Machine-learning estimates, not calculations

Pna21 MgSiN2(010) covered by Pm-3m CuAu3(100)
functional: surrogate r2SCAN+rVV10
remark: this method failed a lab check: work of separation
work of separation: 1.6 J/m²

Fm-3m YB12(100) covered by Pm-3m Sr3SnO(100)
functional: surrogate r2SCAN+rVV10
work of separation: 2.16 J/m²